Properties predicted by machine learning for possibly hypothetical materials:

Calculations on Cs4CaCl6 in Pmn21 with ML-HSE yield a predicted bandgap of 6.27 eV.

Calculations on ErCrB4 in Pbam with ML-r²SCAN yield an unscreened plasma frequency of 0.86 eV.

With ML-r²SCAN, we obtain for an amorphous SiO2–HfO2 dielectric stack incorporating a layer of Ho–Cs–O with cation fractions of 75% Ho and 25% Cs (remark: a learned potential made the glass; this method failed a lab check; the HfO2 is largely crystalline) a ΔV_th of -0.700 V.

Calculations on Sr3SbP in Pnma with ML-r²SCAN and r²SCAN+rVV10 yield an ε_s of 16.1.

Calculations on Mn3FeSiSb12IrRu2 in Cmmm with ML-r²SCAN yield a room-temperature resistivity of 93 μΩ-cm.

With ML-HSE06 + spin-orbit coupling, we obtain for the Al0.4375Ga0.5625As0.25P0.75/AlAs1−xPx (x = 0.5625) heterojunction on a (001) GaAs substrate (remark: this method failed a lab check) a conduction band offset of the second layer with respect to the first layer of -0.18 eV.

Calculations on ThSnNSeCl in Pmmn (temperature: 300) with ML-r²SCAN+rVV10 yield a directionally averaged lattice thermal conductivity κ_l at room temperature for a monoisotopic composition (Peierls–Boltzmann equation, r2SCAN) of 3.7 W/mK.

Calculations on the (101) surface of Y4Hf2Zn3Pd2O17 in P21/c (from the bulk band edges) with ML-r²SCAN yield an IP of 6.07 eV.